Compound & Space group & Case & Functional & Remark & Result \\
\hline
Fm-3m CaO(100) on Pm-3m BaSnO3(110) & - & - & ML-r²SCAN+rVV10 with HSE06 band edges & - & valence offset (film less substrate) 1.71 eV \\
tetragonal NaMg$_4$V$_3$S$_{12}$ & I$\bar{4}$2d & - & ML-r²SCAN+U & - & estimated band gap 1.50 eV \\
1L TiS$_3$ in contact with VN (100) & - & - & ML-r²SCAN+rVV10 with HSE06 band edges & this method failed a lab check & electron barrier 0.11 eV \\
Y3ScIr8 & R3m & neutral Y vacancy, Y-rich & ML-r2SCAN meta-GGA & - & formation energy 3.33 eV \\
rhombohedral CaTiSe$_2$ (0001) surface & R$\bar{3}$m & - & ML-r2SCAN meta-GGA & - & ionization potential 3.55 eV \\
amorphous Al$_{26.3}$Si$_{8.3}$Mg$_{4.7}$O$_{60.7}$ & - & - & ML-r²SCAN with HSE06's shift & a learned potential made the glass; this method failed a lab check & estimated Tauc gap 5.67 eV \\
NbGe2 on BeTe(001) & - & - & ML-r²SCAN with HSE06 band edges & this method failed a lab check & electron barrier 1.85 eV \\
trigonal MgBi$_3$ (0001) surface & P$\bar{3}$m1 & - & ML-RPBE & - & adsorption energy of O by RPBE 0.54 eV \\
orthorhombic NaYCeS$_4$ & Imma & - & ML-r²SCAN+rVV10 & - & hole mass 1.78 m_e \\
Sc3VO6 & P21212 & - & ML-PBE0 & - & estimated band gap 3.68 eV \\
monolayer MoSSe (Se side down) on Ga(010) & - & - & ML-r²SCAN+rVV10 & - & unrelaxed work of separation 0.38 J/m² \\
monoclinic AlTa$_3$N$_6$ & P2$_1$/c & - & ML-r²SCANh & - & formation energy -1.24 eV/atom \\